Estimated by a model fitted to DFT

Calculations on LaSb(100)/Pd₃Sn(100) with ML-estimated r2SCAN+rVV10 yield an interface separation energy of 2.44 J/m^2.
Calculations on ZrRh₃(110)/Au(110) with ML-estimated r2SCAN+rVV10 yield an interface separation energy of 4.24 J/m^2.
Calculations on YGa₂(112̄0)/Hf₂Ge(211) with ML-estimated r2SCAN+rVV10 yield an interface separation energy of 2.81 J/m^2.
With ML-estimated r2SCAN+rVV10, we obtain for cubic C(111)/hexagonal MoTe₂(0001) an interface separation energy of 1.03 J/m^2.
With ML-estimated r2SCAN+rVV10, we obtain for Cmcm TiSi2(021) on P21/m NbSe3(10-1) an interface separation energy of 0.73 J/m^2.
With ML-estimated r2SCAN+rVV10, we obtain for Ta₂Se(001)/GaSe(0001) (P6₃/mmc) (remark: this method failed a lab check: work of separation) an interface separation energy of 0.34 J/m^2.
Calculations on CuAl(112̄)/CuAlSe₂(101) with ML-estimated r2SCAN+rVV10 (remark: this method failed a lab check: work of separation) yield an interface separation energy of 1.33 J/m^2.
With ML-estimated r2SCAN+rVV10, we obtain for CaAg(010)/NbTe₄(100) an interface separation energy of 1.43 J/m^2.
With ML-estimated r2SCAN+rVV10, we obtain for Fm-3m Ir(111) on P41212 SiO2(001) (remark: this method failed a lab check: work of separation) an interface separation energy of 1.84 J/m^2.
With ML-estimated r2SCAN+rVV10, we obtain for Ir(111) on ZrN(001) (rock salt structure) (remark: this method has passed no lab check, and failed one on pairs that react) a work of interfacial separation per unit area of 3.76 J/m^2.
With ML-estimated r2SCAN+rVV10, we obtain for Pm-3m Ni3Si(100) on P-3m1 Ti2O(0001) an interface separation energy of 5.93 J/m^2.
With ML-estimated r2SCAN+rVV10, we obtain for NaTaO₃(001) (orthorhombic perovskite structure) covered by Ba(110) (remark: this method failed a lab check: a work of adhesion's change between two substrates) a work of interfacial separation per unit area of 1.22 J/m^2.
Calculations on Au(100)/ZrGe(010) with ML-estimated r2SCAN+rVV10 yield an interface separation energy of 2.73 J/m^2.
Calculations on C2/m Ni3Sn4(100) on Fd-3m ZrW2(100) with ML-estimated r2SCAN+rVV10 yield an interface separation energy of 4.25 J/m^2.
With ML-estimated r2SCAN+rVV10, we obtain for Ru(101̄1)/YTaO₄(010) (remark: this method failed a lab check: work of separation) an interface separation energy of 1.27 J/m^2.
Calculations on ThTe(110)/LiTl(110) with ML-estimated r2SCAN+rVV10 yield an interface separation energy of 1.2 J/m^2.